These calculated values have been blurred a little, so none is exact

formula	space group	case	method	remark	result
w-AlN	-	Si on Al's site next to Ti on Al's site	approximate HSE06	-	complex binding energy for total charge -1 1.06 eV
4H-SiC	P63mc	P on C's site next to Sc on Si's site	approximate HSE06	-	complex binding energy with E_F at the conduction band's bottom 0.36 eV
cubic Sc2O3	Ia-3	1NN complex of N at a site normally held by O with the Mg-on-Sc substitution	approximate HSE06	-	location of ε(+1/0) above the valence band edge 2.4 eV
monoclinic HfO2	P21/c	single Sr atom replacing Hf immediately neighbouring one F atom in an interstitial position	approximate HSE06	Sr_Hf–F_i(0) can rearrange into a lower defect; the host may rearrange around Sr_Hf–F_i(0); Sr_Hf–F_i(-1) can rearrange into a lower defect; the host may rearrange around Sr_Hf–F_i(-1); Sr_Hf–F_i can rearrange into a lower defect	transition level above valence band (0/-1) 0.08 eV